A fitted model's guesses.

SnF2 (P41212)
functional: ML-GW (G0W0@r2SCAN)
predicted spin-orbit-corrected direct band-gap energy: 5.80 eV